Machine-learning estimates, not calculations

AgCl(100) on top of TiO$_{2}$(112) [I4$_{1}$/amd] was studied in ML-predicted r2SCAN+rVV10, where its W$_{sep}$ equals 0.62 J/m².
Within ML-predicted r2SCAN+rVV10, PrOCl(001) on top of BeO(11-20) is found to have a W$_{sep}$ of 0.31 J/m².
NiAl(110) on top of SrTiO$_{3}$(100) was studied in ML-predicted r2SCAN+rVV10 (remark: this method failed a lab check: work of separation), where its W$_{sep}$ equals 1.42 J/m².
Within ML-predicted r2SCAN+rVV10, MnPt(001) on top of RbN$_{3}$(001) (remark: this method failed a lab check: work of separation) is found to have a W$_{sep}$ of 1.51 J/m².
TmAu(100) on top of ThSe(100) was studied in ML-predicted r2SCAN+rVV10, where its W$_{sep}$ equals 1.82 J/m².
Pm-3m LaZn(111) on Pm-3m HoTl(100) was studied in ML-predicted r2SCAN+rVV10, where its W$_{sep}$ equals 2.32 J/m².
Immm Nb3B4(001) on I4/mmm Ba2PbO4(110) was studied in ML-predicted r2SCAN+rVV10 (remark: this method failed a lab check: work of separation), where its W$_{sep}$ equals 3.99 J/m².
SrSnO$_{3}$(001) on top of CoCr$_{2}$O$_{4}$(110) was studied in ML-predicted r2SCAN+rVV10, where its W$_{sep}$ equals 2.95 J/m².